ML-DFT-r2SCAN predicts that amorphous silicon magnesium aluminum oxide (Mg/(Si+Mg+Al) = 0.13, Al/(Si+Mg+Al) = 0.06) (remark: a learned potential made the glass) has a DC dielectric constant of 4.62.

ML-DFT-r2SCAN predicts that a Tl3W gate on Al2O3, with 4.5 interfacial O atoms per nm² (remark: a learned potential made the glass) has an unrelaxed work of adhesion of 1.70 J m⁻².

ML-r2SCAN with HSE06 band edges gives V_O in CaBi2TiO6 (P-42m) (growth conditions giving the lowest defect formation energy) (remark: further charges may be stable) a midgap formation energy of -0.16 eV.

ML-DFT-r2SCAN predicts that a GaZn gate on ZrO2 (remark: a learned potential made the glass) has an unrelaxed work of adhesion of 0.86 J m⁻².

ML-r2SCAN+rVV10 gives the (100) surface of CuSbSe2 (Pnma) a surface energy γ of 0.40 J m⁻².

ML-r2SCAN+rVV10 predicts that amorphous Sb–Te–S (14 at.% Sb, 65 at.% Te and 21 at.% S) (remark: a learned potential made the glass) has a formation energy per atom of 0.04 eV atom⁻¹.

ML-RPBE predicts that the (1 1 0) facet of HgSnAs2 (I-42d) has an adsorption energy of atomic hydrogen at the GGA-RPBE level of 0.12 eV.

ML-DFT-r2SCAN gives S4YIn5 (Ia-3) an ω_p of 1.74 eV.